These calculated values have been blurred a little, so none is exact

approximate HSE06 run on diamond, first-neighbour pair formed by interstitial C and B at a site normally held by C finished: ε(0/-1) referenced to the valence band edge = 2.35 eV
approximate HSE06 run on 4H-SiC, substitutional Si on the C sublattice beside O replacing a C atom finished: (+2/0) level measured from the valence band maximum = 1.59 eV